Neural-network predictions for materials that may not exist (not simulated directly)

RhBiSr2Te6 (C2/m, no. 12); ML-r2SCAN + SOC; CB spin-splitting coefficient α 0.0000 eV Å
R3c BiAlO3(11-20) on P-1 Mg2V2O7(010); ML-r2SCAN+rVV10 with HSE06 band edges; band offset CBM(BiAlO3) − CBM(Mg2V2O7) 0.52 eV
CdMoSO6 (P-421m), O vacancy, in the growth that favours it most; ML-r2SCAN+rVV10 with HSE06 band edges (remark: further charges may be stable); ΔE_f(q = +2) with the Fermi energy at the VBM -1.59 eV
Sr5Cr3O12Cl (P63); ML-r2SCAN+U; E(next same-spin CB) − E(lowest CB) 0.00 eV